PbBr2(100) [Pnma] on ZnSnAs2(110) [I-42d] / ML-r2SCAN+rVV10 with HSE06 band edges / valence band step from ZnSnAs2 to PbBr2 -2.1 eV